Calculated results with some random noise added

Si2N2O (space group Cmc21), N monovacancy and one O atom in place of a host N atom side by side by approximate HSE06 → E(-1/-2) − E_VBM 5.75 eV
zinc-blende InP, H at an interstitial site immediately neighbouring the O-on-P substitution by approximate HSE06 → binding energy (positive if they attract) (Fermi level at the valence band's top) 0.89 eV